At the ML-r²SCAN level, the (100) surface of LiGa4Ag3Te8 (space group P-42c) shows an ionization energy of 5.26 eV. At the ML-r2SCAN+rVV10 level, melt-quenched amorphous Ti-W-O (cation ratio Ti:W = 89:11) (remark: a learned potential made the glass) shows a Young's modulus of elasticity of 106 GPa.